Approximate values: calculated results with some random noise added.

In the approximate r2SCAN meta-GGA description of Al3Pt in contact with a-Al2O3 (remark: a learned potential made the glass), the unrelaxed work of separation is about 2.3 J/m2.
The approximate HSE06 hybrid DFT functional places the impurity segregation energy (interface minus bulk Si0.75Ge0.25) for Tl in place of Ge or Si at the interface of Si0.75Ge0.25 on Si(110) (1.19×10¹⁴ per cm²) (remark: the alloy is an ordered stand-in) at 0.02 eV.
In the approximate r2SCAN+rVV10 with HSE06 band edges description of 1L-PbI2/1L-SiH, the ΔE_c (PbI2 relative to SiH) is about -1.72 eV.
In the approximate r2SCAN meta-GGA description of C on Si's site next to Zr on Si's site in alpha-quartz SiO2 (P3221), the complex binding energy for C_Si⁺ + Zr_Si⁰ ⇌ (C_Si–Zr_Si)⁺ (positive means attraction) is about 1.30 eV.
Result for the InxGa1−xAs (x = 0.6875)/AlAs1−xSbx (x = 0.375) heterojunction (substrate: InP(001)), approximate HSE06 + spin-orbit coupling level, ΔE_v (In0.6875Ga0.3125As relative to AlAs0.625Sb0.375): 0.1 eV.
The approximate r2SCAN+rVV10 value of the W_sep for hexagonal BaAgSb(0001) deposited on cubic InP(111)B is about 1.37 J/m2.
For a Si substitutional on Hf complexed with an Al substitutional on Zr (Si_Hf–Al_Zr) in ordered Hf0.5Zr0.5O2 (Pc, ordered alloy) (remark: the host may rearrange around Al_Zr–Si_Hf(+1); the host may rearrange around Al_Zr–Si_Hf(+2)), the (2+/+) charge transition level above the VBM at the approximate HSE06 hybrid DFT level of theory is about 0.85 eV.
The approximate HSE06 hybrid DFT number for the complex binding energy for Si_In⁺ + F_i⁰ ⇌ (Si_In–F_i)⁺ (positive means attraction) of Si on In's site next to interstitial F in bixbyite In2O3 (Ia-3) (remark: the host may rearrange around Si_In–F_i(+1); Si_In–F_i can rearrange into a lower defect; F_i can rearrange into a lower defect) is about 1.0 eV.
Going by approximate HSE06 hybrid DFT, the (4+/2+) charge transition level below the CBM for a vacancy on the O sublattice complexed with a vacancy on the O sublattice (V_O–V_O) in rutile stannic oxide (remark: v_O–v_O(+4) may not be converged) should be about 2.23 eV.
For a system consisting of an interstitial copper atom at the interface of In0.5Al0.5P grown on (001)-oriented In0.5Ga0.5P (1.55×10¹⁴/cm²), the approximate HSE06 hybrid DFT impurity segregation energy (interface minus bulk In0.5Ga0.5P) is -0.02 eV.
When a Zr substitutional on Al complexed with a Mg substitutional on Al (Zr_Al–Mg_Al) in aluminum nitride is treated with approximate r2SCAN meta-GGA, the (0/-) charge transition level above the VBM is 4.8 eV.
Approximate r2SCAN meta-GGA | Mg replacing Ga or In at the interface of In0.5Ga0.5P grown on GaAs(001) (1.56×10¹⁴/cm²) | impurity segregation energy (interface minus bulk In0.5Ga0.5P) | about -0.2 eV
Approximate HSE06 hybrid DFT segregation energy from bulk Ge for Tl in place of Ge or Si at the interface of Ge on Si(001) (1.69×10¹⁴ per cm²): 0.15 eV.
The (+/0) charge transition level above the VBM that approximate HSE06 hybrid DFT assigns to a N substitutional on O complexed with a N substitutional on O (N_O–N_O) in α-quartz germania (P3121) is about 3.51 eV.
With approximate r2SCAN meta-GGA, the segregation energy from bulk Si for Si0.75Ge0.25 on (001) Si with Tl substitution for either Ge or Si at the interface (0.84×10¹⁴/cm²) (remark: the alloy is an ordered stand-in) is -0.19 eV.
At the approximate HSE06 hybrid DFT level, the (-/2-) charge transition level above the VBM for N on C's site next to a vacancy of Si in 4H-SiC (P63mc) (remark: N_C–v_Si can rearrange into a lower defect) is 2.0 eV.
[approximate r2SCAN meta-GGA] The formation energy ΔE_f per vacancy for vacancy-assisted diffusion of substitutional Ti on Ta sites in tantalum metal (Im-3m, bcc) is 2.7 eV.
